K₄Na₂TeSe₄O₂ in #2 by ML-HSE06 => electronic permittivity 3.6